{"formula": "rhombohedral PaY2CsS6", "sg": "R3, No. 146", "xc": "ML-r2SCAN shifted to the HSE06 gap with spin–orbit coupling", "α at 589 nm (direct transitions only) [per μm]": 0.0}
{"formula": "Ba3SrLu4Ta4O20", "sg": "P1", "xc": "ML-r2SCAN+U shifted to the HSE06 gap", "α at 589 nm (direct transitions only) [per μm]": 0.0}
{"formula": "orthorhombic C10H10AuLa5N2", "sg": "Ibam, No. 72", "xc": "ML-r2SCAN+rVV10 shifted to the HSE06 gap", "α at 589 nm (direct transitions only) [per μm]": 0.2}
{"formula": "orthorhombic NbLiK2Se4", "sg": "Fddd, No. 70", "xc": "ML-r2SCAN+rVV10 shifted to the HSE06 gap", "α at 589 nm (direct transitions only) [per μm]": 0.0}
{"formula": "Ti2GeO5", "sg": "Pbca", "xc": "ML-r2SCAN+U shifted to the HSE06 gap", "α at 589 nm (direct transitions only) [per μm]": 0.0}
{"formula": "Zn2MnSiS4", "sg": "Pmn21", "xc": "ML-r2SCAN shifted to the HSE06 gap", "α at 589 nm (direct transitions only) [per μm]": 0.0}
{"formula": "triclinic C10H5Cl2FO2", "sg": "P-1, No. 2", "xc": "ML-r2SCAN+rVV10 shifted to the HSE06 gap", "α at 589 nm (direct transitions only) [per μm]": 0.0}
{"formula": "monoclinic CoMg2SbO6", "sg": "C2/m, No. 12", "xc": "ML-r2SCAN+U shifted to the HSE06 gap", "α at 589 nm (direct transitions only) [per μm]": 0.0}
{"formula": "monoclinic CrCsP2SeO6", "sg": "C2, No. 5", "xc": "ML-r2SCAN+rVV10 shifted to the HSE06 gap", "α at 589 nm (direct transitions only) [per μm]": 0.0}
{"formula": "triclinic Ni5H9C5SO3", "sg": "P1, No. 1", "xc": "ML-r2SCAN+rVV10 shifted to the HSE06 gap", "α at 589 nm (direct transitions only) [per μm]": 0.3}
{"formula": "H2AmO4", "sg": "I4/mmm", "xc": "ML-r2SCAN shifted to the HSE06 gap", "α at 589 nm (direct transitions only) [per μm]": 0.0}
{"formula": "orthorhombic Ca3Sr6Ra3I8Cl16", "sg": "Cmce, No. 64", "xc": "ML-r2SCAN+rVV10 shifted to the HSE06 gap", "α at 589 nm (direct transitions only) [per μm]": 0.0}
{"formula": "cubic SnHgSr2", "sg": "Fm-3m, No. 225", "xc": "ML-r2SCAN shifted to the HSE06 gap", "α at 589 nm (direct transitions only) [per μm]": 73.1}
{"formula": "tetragonal NiGa2Al10Fr2S20", "sg": "P-42m, No. 111", "xc": "ML-r2SCAN shifted to the HSE06 gap", "α at 589 nm (direct transitions only) [per μm]": 0.0}
{"formula": "monoclinic Cr2UFr3F13", "sg": "Cm, No. 8", "xc": "ML-r2SCAN+U shifted to the HSE06 gap", "α at 589 nm (direct transitions only) [per μm]": 0.0}
{"formula": "trigonal Tb2Ca2Se5", "sg": "P-3m1, No. 164", "xc": "ML-r2SCAN+rVV10 shifted to the HSE06 gap", "α at 589 nm (direct transitions only) [per μm]": 0.0}
{"formula": "orthorhombic ZnMg2O3", "sg": "Imm2, No. 44", "xc": "ML-r2SCAN shifted to the HSE06 gap", "α at 589 nm (direct transitions only) [per μm]": 0.0}
{"formula": "rhombohedral Ca2SCl2", "sg": "R-3m, No. 166", "xc": "ML-r2SCAN+rVV10 shifted to the HSE06 gap", "α at 589 nm (direct transitions only) [per μm]": 0.0}
{"formula": "monoclinic Mg2CuTeSe6", "sg": "P21/c, No. 14", "xc": "ML-r2SCAN shifted to the HSE06 gap", "α at 589 nm (direct transitions only) [per μm]": 30.5}
{"formula": "triclinic C15H14N2OLa2", "sg": "P-1, No. 2", "xc": "ML-r2SCAN+rVV10 shifted to the HSE06 gap", "α at 589 nm (direct transitions only) [per μm]": 0.0}
{"formula": "VAlO4", "sg": "I-4", "xc": "ML-r2SCAN shifted to the HSE06 gap", "α at 589 nm (direct transitions only) [per μm]": 0.1}
{"formula": "orthorhombic Ti2Ba5N6", "sg": "P212121, No. 19", "xc": "ML-r2SCAN shifted to the HSE06 gap", "α at 589 nm (direct transitions only) [per μm]": 0.0}
{"formula": "triclinic C16H12N2O6Ni", "sg": "P-1, No. 2", "xc": "ML-r2SCAN+rVV10 shifted to the HSE06 gap", "α at 589 nm (direct transitions only) [per μm]": 0.0}
{"formula": "monoclinic TiKRbO3", "sg": "C2/c, No. 15", "xc": "ML-r2SCAN shifted to the HSE06 gap", "α at 589 nm (direct transitions only) [per μm]": 0.0}